Surrogate-model predictions

At the estimated HSE06 level, one Cu atom in place of a host Al atom next to K occupying one Al site in alpha-Al2O3 shows a charge-neutral pair binding energy of 1.45 eV. According to estimated HSE06, the Sc_C-Si_C complex in 4H-SiC has a Fermi-level-dependent binding energy at the conduction band's bottom of -0.03 eV. According to ML-predicted HSE06, Mn at an interstitial site in the first coordination shell of a single C interstitial in bulk 2H-MoS2 has a binding energy associated with C_i(0) + Mn_i(+2) → C_i–Mn_i(+2) of 0.99 eV. At the ML-estimated HSE06 level, Fe on the Sr sublattice immediately neighbouring one La atom in place of a host Sr atom in antiferrodistortive SrTiO3 shows a binding energy (positive if they attract) (Fe_Sr(0) + La_Sr(+1) → Fe_Sr–La_Sr(+1)) of -0.05 eV.